formula & symmetry & functional & electron mass (along c) [m_e] \\
\hline
tetragonal YInBi$_3$BrO$_7$ & P4/mmm, No. 123 & ML-r²SCAN & 0.40 \\
orthorhombic BaTl$_2$Te$_2$Se$_2$ & Ima2, No. 46 & ML-r²SCAN+rVV10 & 0.38 \\
tetragonal Li$_3$Re$_2$NCl$_{10}$ & I4/mmm, No. 139 & ML-r²SCAN+rVV10 & 4.4 \\
Mg2GaH5 & P4/nmm & ML-r²SCAN & 0.48 \\
hexagonal CaNb$_{10}$SiO$_{19}$ & P6$_3$, No. 173 & ML-r²SCAN & 6.0 \\
K6CaBr8 & R-3 & ML-r²SCAN+rVV10 & 0.40 \\
BaV2O5 & Pmmn & ML-r²SCAN+U & 12.2 \\
Hf3UVNi3Br24 & P21/c & ML-r²SCAN+U+rVV10 & 9.5 \\